Hf0.73Ba0.14Zr0.13O1.86 glass by ML-r2SCAN with HSE06's shift (remark: a learned potential made the glass; this method failed a lab check) → estimated Tauc band gap 5.42 eV
Si0.36Ge0.25Se0.2S0.19 glass by ML-r2SCAN with HSE06's shift (remark: a learned potential made the glass; this method failed a lab check) → estimated Tauc band gap 1.25 eV